Properties predicted by machine learning for real and hypothetical materials (not first-principles results)

Formula, Symmetry, Functional, Modulus of rigidity [GPa]
cubic ZnAg15Au10, "Fm-3m, No. 225", ML-r2SCAN, 26.4
hexagonal Ti5CMg3, "P6_3/mcm, No. 193", ML-r2SCAN, 53
tetragonal ZrVGe2, "P4/nmm, No. 129", ML-r2SCAN, 84
hexagonal SrPa3InBi4, "P6/mmm, No. 191", ML-r²SCAN+rVV10, 31.2
hexagonal PaIr3B2, "P6/mmm, No. 191", ML-r2SCAN, 149
monoclinic AgTaO3, "C2/m, No. 12", ML-r2SCAN, 24.2
tetragonal La3Y5O8I4Cl4, "P4mm, No. 99", ML-r²SCAN+rVV10, 25.5
triclinic Ni7IrZn4, "P-1, No. 2", ML-r2SCAN, 71
triclinic SrAcFeTaO6, "P1, No. 1", ML-r²SCAN+U, 59
Tb4Pt3Al, Pmm2, ML-r2SCAN, 29.0
trigonal Na2Sn(PO4)2, "P-3, No. 147", ML-r2SCAN, 32.6
rhombohedral YMgFe2, "R3m, No. 160", ML-r2SCAN, 33.7
InGaAl2N4, Pmn21, ML-r²SCAN+rVV10, 104
orthorhombic Pt2Zn3Ga, "Cmmm, No. 65", ML-r2SCAN, 48.6
monoclinic Mg6Be3V11, "Pm, No. 6", ML-r2SCAN, 42.1
tetragonal Cu3PdRh, "P4/nbm, No. 125", ML-r2SCAN, 58
Cr2NiIr2, C2/m, ML-r2SCAN, 127
tetragonal Sr4Co3Mg16, "P4/mmm, No. 123", ML-r2SCAN, 20.1
orthorhombic Si5S10Cl24F36, "Cmc2_1, No. 36", ML-r2SCAN, 3.72
orthorhombic CuAl4As3TeSe, "Imm2, No. 44", ML-r2SCAN, 37.0
ZnIn15Ge7Bi2Te14, Pmn21, ML-r2SCAN, 15.5
monoclinic Sc3Sb3C2N, "P2/m, No. 10", ML-r²SCAN+rVV10, 29.0
orthorhombic Ca6Zr12C15N2, "Cmce, No. 64", ML-r2SCAN, 95
orthorhombic K2Zn2GaBi3, "Cmcm, No. 63", ML-r2SCAN, 14.4